crystal	space group	case	functional	enthalpy of solution from the pure element [eV]
Ti	P6_3/mmc, #194	dilute-limit Ta incorporation	ML-r2SCAN	0.3